Machine-learning estimates, not calculations

{"formula": "4H-CSi", "case": "selenium substitutional on carbon adjacent to a scandium substitutional on silicon", "xc": "surrogate HSE06", "remark": "shallow levels aren't counted", "(+/0) thermodynamic transition level above the valence band edge [eV]": 2.96}
{"formula": "monoclinic HfO2", "sg": "P2_1/c, no. 14", "case": "chromium interstitial defect adjacent to a tin substitutional on hafnium", "xc": "ML-estimated HSE06", "remark": "shallow levels aren't counted", "(0/-) thermodynamic transition level above the valence band edge [eV]": 4.39}